Machine-learning estimates, not calculations

rutile GeO2, interstitial Mn next to interstitial N by ML-estimated HSE06 → binding energy of the complex for neutral defects (isolated defects minus complex) 2.49 eV